Machine-learning estimates, not calculations

According to ML-predicted HSE06, Ta on Hf's site next to interstitial Fe in monoclinic HfO2 in P21/c (remark: shallow levels aren't counted) has a (0/-) defect level above the top of the valence band of 5.04 eV.